Estimated by a model fitted to DFT

Calculations on W(110) [Im-3m]/CoPt(101) [P4/mmm] with ML-r2SCAN+rVV10 yield a work of separation W_sep of 5.06 J m-2.
With ML-r2SCAN+rVV10, we obtain for ThGe(100) [Fm-3m]/Sr3Ti2O7(001) [I4/mmm] (remark: this method failed a lab check: work of separation) a work of separation W_sep of 1 J m-2.